Machine-learning estimates, not calculations

Compound	Symmetry	System	Method	Result
4H-SiC	P63mc	nearest-neighbor pair of a Zn_C substitution and Sb at a Si site	ML-estimated HSE06	binding energy associated with Sb_Si(+1) + Zn_C(+1) → Sb_Si–Zn_C(+2) -0.02 eV
polar orthorhombic HfO2	Pca21	interstitial Fe and Sr on the Hf sublattice on neighbouring sites	ML-HSE06	charge-neutral pair binding energy 5.07 eV
wurtzite GaN	-	B substituting for Ga immediately neighbouring interstitial Cl	ML-estimated HSE06	binding energy (positive if they attract) (between neutral defects) 1.31 eV